Machine-learning estimates, not calculations

Pa-3 PtP2(110) on Fd-3m MgAl2O4(110) / ML-predicted r²SCAN+rVV10 / ideal work of separation 1.36 J/m^2
trigonal TiTe2(0001) grown on trigonal Ta2C(0001) / ML-predicted r²SCAN+rVV10 / ideal work of separation 1.84 J/m^2
LaScO3(100) covered by Sb(0001) / ML-predicted r²SCAN+rVV10 (remark: this method failed a lab check: a work of adhesion's change between two substrates) / ideal work of separation 0.44 J/m^2
ζ-Fe2N-type W2C(101) grown on AlB2-type ThNi2(10-10) / ML-predicted r²SCAN+rVV10 / ideal work of separation 5.16 J/m^2
tetragonal TaRu(111) grown on trigonal V6C5(0001) / ML-predicted r²SCAN+rVV10 / ideal work of separation 5.06 J/m^2
B2 SmRh(111) grown on cubic LuPd(110) / ML-predicted r²SCAN+rVV10 / ideal work of separation 2.78 J/m^2
tetragonal Ca4As2O(001) grown on cubic AgBr(100) / ML-predicted r²SCAN+rVV10 / ideal work of separation 1.04 J/m^2
cubic ZrMo2(110) grown on cubic AlSb(110) / ML-predicted r²SCAN+rVV10 (remark: this method failed a lab check: work of separation) / ideal work of separation 2.79 J/m^2
C2/m NbAs2(20-1) on Pm-3m Ti3AlN(100) / ML-predicted r²SCAN+rVV10 / ideal work of separation 2.74 J/m^2
YTaO4(010) covered by Pt3Sn(111) / ML-predicted r²SCAN+rVV10 (remark: this method failed a lab check: a work of adhesion's change between two substrates) / ideal work of separation 0.66 J/m^2
cubic LaZn(110) grown on cubic MgAu(110) / ML-predicted r²SCAN+rVV10 / ideal work of separation 1.86 J/m^2
P21/m PbTi3O7(001) on P63/mmc Li3P(0001) / ML-predicted r²SCAN+rVV10 / ideal work of separation 1.1 J/m^2
tetragonal Ta2Ni(101) grown on anti-ThCr2Si2-type La2BiO2(103) / ML-predicted r²SCAN+rVV10 / ideal work of separation 2.34 J/m^2
cubic SrTl(100) grown on tetragonal Ba2CaWO6(110) / ML-predicted r²SCAN+rVV10 (remark: this method failed a lab check: work of separation) / ideal work of separation 1.98 J/m^2
cubic ScSe(100) grown on tetragonal BaTiO3(110) / ML-predicted r²SCAN+rVV10 (remark: this method failed a lab check: work of separation) / ideal work of separation 1.66 J/m^2
orthorhombic NbB(001) grown on hexagonal Hf5Ge3(10-10) / ML-predicted r²SCAN+rVV10 / ideal work of separation 4.86 J/m^2
Pt-ended PtCoO2(0001) covered by Ir(001) / ML-predicted r²SCAN+rVV10 (remark: this method has passed no lab check, and failed one on pairs that react) / ideal work of separation 5.92 J/m^2
tetragonal ZrSiS(001) grown on cubic AcH2(111) / ML-predicted r²SCAN+rVV10 / ideal work of separation 1.34 J/m^2
Fm-3m RbBr(100) on Fm-3m MgS(100) / ML-predicted r²SCAN+rVV10 / ideal work of separation 0.23 J/m^2
hexagonal MoP(10-10) grown on hexagonal VP(10-10) / ML-predicted r²SCAN+rVV10 / ideal work of separation 2.9 J/m^2
Fdd2 Y3Ge5(011) on P4/mmm FeNi(100) / ML-predicted r²SCAN+rVV10 / ideal work of separation 3.03 J/m^2
tetragonal Hf3Ge2(110) grown on cubic PbS(110) / ML-predicted r²SCAN+rVV10 (remark: this method failed a lab check: work of separation) / ideal work of separation 2.11 J/m^2
cubic LaPt2(110) grown on rhombohedral NaYS2(10-14) / ML-predicted r²SCAN+rVV10 (remark: this method failed a lab check: work of separation) / ideal work of separation 1.36 J/m^2
tetragonal Nb5Si3(100) grown on α-Ta(100) / ML-predicted r²SCAN+rVV10 / ideal work of separation 4.38 J/m^2
I4/mmm Gd2BiO2(103) on P4/nmm LaCuOSe(100) / ML-predicted r²SCAN+rVV10 (remark: this method failed a lab check: work of separation) / ideal work of separation 1.24 J/m^2
tetragonal Mo5Si3(100) grown on HfO2(001) (Pbca) / ML-predicted r²SCAN+rVV10 (remark: this method failed a lab check: work of separation) / ideal work of separation 2.04 J/m^2
hexagonal Dy(0001) grown on orthorhombic Sr2PdO3(001) / ML-predicted r²SCAN+rVV10 (remark: this method failed a lab check: work of separation) / ideal work of separation 1.95 J/m^2
Pm-3m BaSnO3(110) on P-43m Cu3TaSe4(110) / ML-predicted r²SCAN+rVV10 / ideal work of separation 1.02 J/m^2
tetragonal CuGaTe2(110) grown on antifluorite K2S(110) / ML-predicted r²SCAN+rVV10 / ideal work of separation 0.49 J/m^2
AlN(10−10) covered by Au(001) / ML-predicted r²SCAN+rVV10 (remark: this method failed its lab check) / ideal work of separation 1.87 J/m^2
α-Ga(100) grown on hexagonal ZnS(0001)A / ML-predicted r²SCAN+rVV10 (remark: this method failed a lab check: work of separation) / ideal work of separation 0.93 J/m^2
orthorhombic RuB2(100) grown on rutile-type RuO2(101) / ML-predicted r²SCAN+rVV10 / ideal work of separation 3.42 J/m^2